Q: What does ML-DFT-r2SCAN give for CoSi in contact with β-Ga$_{2}$O$_{3}$(-201)?
A: The interfacial energy per unit area (γ$_{int}$) is 0.88 J m⁻².